Properties predicted by machine learning for known or invented materials:

| Formula | Theory | Remark | Density [g/cm³] |
|---|---|---|---|
| amorphous Al0.59In0.41O1.5 | ML-r²SCAN+rVV10 | a learned potential made the glass | 4.83 |
| amorphous Ge0.22Te0.47Se0.31 | ML-r²SCAN+rVV10 | a learned potential made the glass | 4.95 |